Estimates, from a fitted model

For each compound: ML-estimated static dielectric constant; ML-estimated rigidity modulus [GPa]; ML-estimated forbidden gap [eV]; ML-estimated thermal conductivity [W/(m K)]
Fe3Tb3K8Ge2O17 = 10.9 30.3 2.75 1.96
CoNb2Sr3O9 = 31.9 72 2.39 1.95
GeGa4S8 = 9.6 24.5 3.11 2.05
Ta2Ti6SnN6O9 = 61 91 1.74 2.50
As2Ba3Mn3O32P8 = 8.3 37.9 3.77 2.39
ReBi3O8 = 44.6 34.8 2.14 1.22
Sb0.47Fe0.53VO4 = 21.0 83 1.47 4.25
TlMnTeO4Cl (space group P21/c, no. 14) = 11.9 19.5 2.61 1.50
lead(IV) bromide (PbBr4) = 9.2 4.90 2.12 0.55
LaNa2O12P3Zr = 9.2 40.0 6.00 1.90
Cu2NbIn0.8La0.2Nd0.036O6.05 (space group Fm-3m, no. 225) = 28.4 64 2.04 2.03
TiEuLiS4 = 17.2 24.1 1.27 1.21
Ni4As2O9 = 8.0 70 3.63 8.1
MnGd2BaO6 (space group P21/c, no. 14) = 21.1 63 2.29 1.62
CoMnSc2S6 = 16.1 34.5 1.07 2.15
Zn2MgTi2O7 = 19.1 70 3.57 2.58
Si3Bi2O9 = 9.0 42.8 4.75 2.41
MgO0.98S0.02 = 10.0 128 7.49 29.5
Ti0.96Zr0.04O2 = 59 94 3.19 5.2
CoCa2C2O7 = 9.2 36.9 4.14 2.50
Ca0.8Zn0.2HfGe2O7 = 11.3 45.4 5.43 2.72
Cl0.92I0.08 = 4.39 4.55 2.64 0.87
KBaCoS3 = 9.8 14.8 1.32 1.20
Ti0.25Si0.25Hf0.25Sn0.2375Ge0.0125O2 = 16.5 86 3.81 4.18